{"compound": "orthorhombic Hf₅TiAl₆GeO₂₃", "space_group": "#31", "method": "ML-r2SCAN", "shear modulus [GPa]": 107}
{"compound": "orthorhombic LaYNi₄In₂", "space_group": "#25", "method": "ML-r2SCAN", "shear modulus [GPa]": 35}
{"compound": "C12H12F12", "space_group": "P-1", "method": "ML-r²SCAN+rVV10", "shear modulus [GPa]": 6}
{"compound": "hexagonal SrSi₂ (strontium disilicide)", "space_group": "#191", "method": "ML-r²SCAN+rVV10", "shear modulus [GPa]": 27}
{"compound": "Li8Hf3SnAu8", "space_group": "Cmmm", "method": "ML-r²SCAN+rVV10", "shear modulus [GPa]": 31}
{"compound": "Fe3Ru2Pt3", "space_group": "P4/mmm", "method": "ML-r2SCAN", "shear modulus [GPa]": 105}
{"compound": "tetragonal Sc₅Co₂As", "space_group": "#123", "method": "ML-r2SCAN", "shear modulus [GPa]": 43}
{"compound": "orthorhombic Sc₄PdGe₃", "space_group": "#25", "method": "ML-r2SCAN", "shear modulus [GPa]": 48}
{"compound": "triclinic C₆H₈Ni₁₀O₁₀", "space_group": "#2", "method": "ML-r²SCAN+rVV10", "shear modulus [GPa]": 29}
{"compound": "LaNi3PdB", "space_group": "P6/mmm", "method": "ML-r2SCAN", "shear modulus [GPa]": 61}
{"compound": "monoclinic La₂Co₂I", "space_group": "#5", "method": "ML-r2SCAN", "shear modulus [GPa]": 18}
{"compound": "orthorhombic CsMg₂Ag₃Hg₂Sb₄", "space_group": "#21", "method": "ML-r²SCAN+rVV10", "shear modulus [GPa]": 16}
{"compound": "hexagonal BaAl₂Ag₃Au₂", "space_group": "#194", "method": "ML-r2SCAN", "shear modulus [GPa]": 27}
{"compound": "cubic Pd₄SnSb₁₂", "space_group": "#204", "method": "ML-r²SCAN+rVV10", "shear modulus [GPa]": 26}
{"compound": "tetragonal Ga₅As₄P", "space_group": "#82", "method": "ML-r²SCAN+rVV10", "shear modulus [GPa]": 50}
{"compound": "tetragonal MgCrSe₂", "space_group": "#123", "method": "ML-r2SCAN", "shear modulus [GPa]": 43}
{"compound": "rhombohedral La₄Fe₃SnTe₄Pt₆", "space_group": "#166", "method": "ML-r2SCAN", "shear modulus [GPa]": 29}
{"compound": "murdochite-type Mg₆MnO₈", "method": "ML-r²SCAN+U", "shear modulus [GPa]": 115}
{"compound": "Ca12P6N", "space_group": "R-3", "method": "ML-r²SCAN+rVV10", "shear modulus [GPa]": 22}
{"compound": "triclinic Ir₇PtSi₈", "space_group": "#2", "method": "ML-r2SCAN", "shear modulus [GPa]": 96}
{"compound": "Nd4Te2S", "space_group": "I-43d", "method": "ML-r²SCAN+rVV10", "shear modulus [GPa]": 33}
{"compound": "rhombohedral NaAg₂Se₂", "space_group": "#160", "method": "ML-r2SCAN", "shear modulus [GPa]": 11}
{"compound": "triclinic C₁₁H₁₆N₂O₂S", "space_group": "#2", "method": "ML-r²SCAN+rVV10", "shear modulus [GPa]": 6}
{"compound": "tetragonal BaGa₂Sn₆", "space_group": "#123", "method": "ML-r2SCAN", "shear modulus [GPa]": 13}